| Crystal | Space group | Case | Functional | Remark | Result |
|---|---|---|---|---|---|
| Dy3O4F | R-3m | - | ML-r2SCAN meta-GGA | without LO-TO splitting | ω_max(Γ) 583 cm-1 |
| Y2Cr3F8 | P-1 | (121) surface, from the bulk band edges | ML-HSE06 hybrid DFT | - | ionisation energy 4.78 eV |
| Sr4GaRuO8 | Cmmm | - | ML-r2SCAN meta-GGA | - | effective mass (holes) 4.3 mₑ |
| C5Se4 | I41/acd | - | ML-r²SCAN+rVV10 | - | estimated energy gap 1.61 eV |
| Al(OH)3 (aluminum hydroxide) | P21/c | - | ML-HSE06 hybrid DFT | - | optical dielectric constant 2.44 |
| LiNi2Mg6 | P-3m1 | - | ML-r2SCAN meta-GGA | - | free-carrier plasma frequency 5.75 eV |
| Ta3Ti on amorphous HfSiO4 with 4.5 O/nm² between them | - | - | ML-r2SCAN meta-GGA | a learned potential made the glass | unrelaxed Wad 2.00 J/m2 |
| Al5As3Se3 | Pmc21 | - | ML-r2SCAN meta-GGA | without LO-TO splitting | ω_max(Γ) 425 cm-1 |
| AlCaBaHN2 | P-1 | - | ML-r²SCAN+rVV10 | - | shear modulus μ 37.1 GPa |
| Ba4La2Zr3V2O18 | Fmm2 | N on O's site, in the growth that favours it most | ML-r²SCAN with HSE06 band edges | further charges may be stable | formation energy ΔEf with the Fermi level at the center of the bandgap 2.32 eV |
| CaHf(BO3)2 | R-3 | (10-17) surface | ML-r²SCAN+rVV10 | - | E_surf 1.13 J/m2 |
| IrOs | P-6m2 | (10-10) slab | ML-r2SCAN meta-GGA | - | E_surf 3.14 J/m2 |
| TmV2SbAs2Ru3 | P21 | Te on the Sb site | ML-DD-RSH-CAM | further charges may be stable; 4f levels left out | charge-state transition level (0/+1) referenced to the VBM 0.77 eV |
| Nd2WO6 (neodymium oxytungstate) | Pca21 | neutral Nd-site vacancy, Nd-rich | ML-r2SCAN meta-GGA | - | formation energy 12.59 eV |
| NbInIrCa | Amm2 | - | ML-r2SCAN meta-GGA | - | bulk modulus K 95 GPa |
| amorphous Si6In7As5S82 | - | - | ML-r²SCAN+rVV10 | a learned potential made the glass | density 2.46 g cm⁻³ |